Machine-learning estimates for materials that may not exist (not simulated directly).

With ML-HSE06, we obtain for the Sn_{Ge} defect in GeSeS (space group P21/c, #14) (remark: further charges may be stable) a trap depth Ec − Et (0/−1) of 0.31 eV.

With ML-HSE06, we obtain for the Al_{Si} defect in wurtzite-stannite Cu2HgSiS4 (remark: further charges may be stable) a trap depth Ec − Et (0/−1) of 1.54 eV.

With ML-r2SCAN with HSE06 band edges, we obtain for the Sn_{Sb} defect in Pa3Rh3Sb4 (space group I-43d, #220) (remark: further charges may be stable) a trap depth Ec − Et (0/−1) of 0.87 eV.

With ML-r2SCAN+rVV10 with HSE06 band edges, we obtain for the Ag_{Ga} defect in AlGaAg2SeS3 (space group Pmm2, #25) (remark: further charges may be stable) a trap depth Ec − Et (0/−1) of 1.54 eV.

Calculations on the Li_{Zn} defect in AgZn2InTe4 (space group I-42m, #121) with ML-r2SCAN+rVV10 with HSE06 band edges (remark: further charges may be stable) yield a trap depth Ec − Et (0/−1) of 1.51 eV.

Calculations on the Ge_{O} defect in GeO2 (space group P21/c, #14) with ML-DD-RSH-CAM (remark: further charges may be stable) yield a trap depth Ec − Et (0/−1) of 0.98 eV.

With ML-r2SCAN with HSE06 band edges, we obtain for the Cr_{Mg} defect in MgB2C2 (space group Cmce, #64) (remark: further charges may be stable) a trap depth Ec − Et (0/−1) of 0.22 eV.

With ML-r2SCAN with HSE06 band edges, we obtain for the Li_{Ca} defect in Ca3MoN4 (space group Pmn21, #31) (remark: further charges may be stable) a trap depth Ec − Et (0/−1) of 3.04 eV.

With ML-r2SCAN with HSE06 band edges, we obtain for the Va_{O} defect in NASICON-type RbSn2(PO4)3 (remark: further charges may be stable) a trap depth Ec − Et (0/−1) of 0.47 eV.

Calculations on the Ti_{Cd} defect in CdInSbTe (space group R3m, #160) with ML-DD-RSH-CAM (remark: further charges may be stable) yield a trap depth Ec − Et (0/−1) of 0.01 eV.

With ML-r2SCAN with HSE06 band edges, we obtain for the Li_{Zn} defect in CdZnSi2P4 (space group I-4, #82) (remark: further charges may be stable) a trap depth Ec − Et (0/−1) of 2.06 eV.

Calculations on the C_{As} defect in CdAlAsSe (space group R3m, #160) with ML-DD-RSH-CAM (remark: further charges may be stable) yield a trap depth Ec − Et (0/−1) of 2.08 eV.

Calculations on the Cl_{O} defect in Al2Ge(BO3)2F2 (space group I41/amd, #141) with ML-r2SCAN with HSE06 band edges (remark: further charges may be stable) yield a trap depth Ec − Et (0/−1) of 1.89 eV.

Calculations on F on Se's site in WSe2 (space group P63/mmc) with ML-HSE06 (remark: further charges may be stable) yield a trap depth Ec − Et (0/−1) of 0.09 eV.

Calculations on the As_{S} defect in CsAsS2 (space group Pbca, #61) with ML-HSE06 (remark: further charges may be stable) yield a trap depth Ec − Et (0/−1) of 1.24 eV.

With ML-HSE06, we obtain for Mg on Sn's site in SnPO3F (space group P21/c) (remark: further charges may be stable) a trap depth Ec − Et (0/−1) of 0.71 eV.

Calculations on the H_{i} defect in LuNbO4 (space group C2/c, #15) with ML-DD-RSH-CAM (remark: further charges may be stable) yield a trap depth Ec − Et (0/−1) of 1.15 eV.

With ML-r2SCAN+rVV10 with HSE06 band edges, we obtain for the Va_{Cu} defect in Cu3Ga3Te4Se2 (space group C2, #5) (remark: further charges may be stable) a trap depth Ec − Et (0/−1) of 1.31 eV.

Calculations on the Be_{Si} defect in Ag2BeSiTe4 (space group I-4, #82) with ML-HSE06 (remark: further charges may be stable) yield a trap depth Ec − Et (0/−1) of 1.58 eV.

Calculations on the Ge_{As} defect in MgCdSi4As6 (space group Pnma, #62) with ML-r2SCAN+rVV10 with HSE06 band edges (remark: further charges may be stable) yield a trap depth Ec − Et (0/−1) of 1.26 eV.

With ML-r2SCAN+rVV10 with HSE06 band edges, we obtain for the As_{Se} defect in KZnAuSe3 (space group C2, #5) (remark: further charges may be stable) a trap depth Ec − Et (0/−1) of 0.88 eV.

Calculations on the In_{Pt} defect in PtIn6Ge2O9 (space group Fm-3m, #225) with ML-r2SCAN with HSE06 band edges (remark: further charges may be stable) yield a trap depth Ec − Et (0/−1) of 0.61 eV.

With ML-DD-RSH-CAM, we obtain for the Va_{O} defect in In2P4O13 (space group C2/c, #15) (remark: further charges may be stable) a trap depth Ec − Et (0/−1) of 1.43 eV.

With ML-HSE06, we obtain for the F_{S} defect in ordered ZnSe0.8S0.2 (space group R3m, #160) (remark: further charges may be stable) a trap depth Ec − Et (0/−1) of 0.40 eV.